Crystal  Space group  Theory  Elastic shear modulus [GPa]
Pr₁₀Y₃Al₅Ga₂N₂₀  Ima2  ML-r2SCAN+rVV10  85
YTm₂Be₂Ga₂Cu₁₁  Pm  ML-DFT (r2SCAN)  48.5
BaAu₂Al₄  Pnma  ML-DFT (PBEsol)  40.2
PtSn₄O₁₀  P4₂/mnm  ML-r2SCAN+rVV10  93
TaTi₆W₈  P4/mmm  ML-DFT (r2SCAN)  52
SrTa₅O₈  P4/m  ML-DFT (r2SCAN)  101
Ca₁₉Ag₃Sn₅Rh₄  R3̄m  ML-DFT (r2SCAN)  21.5
Dy₉VCo₁₈Ni₁₂Sn₁₈  Immm  ML-DFT (r2SCAN)  59
BaPd₃Te₆  Pnma  ML-r2SCAN+rVV10  17.1
LiHf6O12  R-3  ML-DFT (PBEsol)  77
ZrMo₃O₈  P3m1  ML-DFT (r2SCAN)  103
NdNiSi₂  P4/mbm  ML-DFT (r2SCAN)  77
Zn₅Co₆Ni  Immm  ML-DFT (r2SCAN)  67
InCoSb  P6̄2m  ML-DFT (r2SCAN)  43.2
Ho₃Pt₂Sc₄  P6̄  ML-r2SCAN+rVV10  25.6
Ir₂O₃  R3̄c  ML-DFT (r2SCAN)  107
BiCaPt₈B₂  P6/mmm  ML-DFT (r2SCAN)  52
Ba2Sm2Gd2FeS9  I-42d  ML-DFT (r2SCAN)  32.9
W24Mg7ZnO48  P1  ML-r2SCAN+U  54
Y₄ScFe₃O₁₂  Pmc2₁  ML-DFT (r2SCAN)  79
Nb₅Cu₁₂HgSi₆Se₂₄  C2  ML-DFT (r2SCAN)  20.8
ZrCoAl₂  P4/mmm  ML-DFT (r2SCAN)  87
In₃Cu₂Ni₄Ag₃F₂₄  P1  ML-DFT (r2SCAN)  24.0
TbAg₂B₃H₁₄  P1̄  ML-DFT (r2SCAN)  9.1
Zn₅Au₂S₈  I4̄m2  ML-DFT (r2SCAN)  23.7
ZnCrMoO₄  R3m  ML-DFT (r2SCAN)  65
Ba₃Te₂Se  P3̄m1  ML-r2SCAN+rVV10  20.6
Sc₆Ti₄SbC₆  Imm2  ML-DFT (r2SCAN)  85
Zr₃Mn₂Al₆  Pmmn  ML-DFT (r2SCAN)  81
Si₅As₃S₃  Cc  ML-r2SCAN+rVV10  17.4
SrCr₂Bi₂  I4/mmm  ML-r2SCAN+rVV10  17.3
CoNi4Ir2  C2/m  ML-DFT (r2SCAN)  110